We used a machine-learned model to estimate what the named method would give for every value below; these are not calculations or measurements. Some random noise has been added.

In ML-HSE06 hybrid DFT, the interstitial trapping energy (energy before capture minus energy after, neutral charge states throughout) associated with the vacancy-dopant cluster Sb2V in diamond-cubic Ge after capturing the Li_i defect is about 1.4 eV.
ML-HSE06 hybrid DFT puts the association energy for neutral defects (> 0 is attractive) for the Te–Co complex (Te_O–Co_Zr) in zircon (ZrSiO₄) at 4.2 eV.
In ML-HSE06 hybrid DFT, the binding energy (positive if they attract) (between neutral defects) associated with a defect pair of a substitutional tin dopant and interstitial vanadium in silicon (Si) is about 0.54 eV.
In the case of substitutional boron located at the Si(111)/YB2 (relaxed from COD 1510853) boundary (remark: an idealized interface), the segregation energy per atom (most stable interface position minus a position inside the semiconductor) from ML-r2SCAN meta-GGA is -0.4 eV.
At the ML-HSE06 hybrid DFT level, the interstitial detachment energy (cost of moving the added interstitial far from the cluster, all species neutral) for the Zn3V cluster in diamond cubic silicon after capturing the Zr_i defect is 2.4 eV.
With ML-HSE06 hybrid DFT, the total vacancy-dopant binding energy for a vacancy whose nearest neighbours include three Zn and one C in α-Ge (remark: all defects neutral) is about 2.93 eV.
For an interstitial manganese atom where YB12 meets SiGe(110) (remark: an idealized interface), the interfacial segregation energy at the ML-r2SCAN meta-GGA level of theory is -2.0 eV.
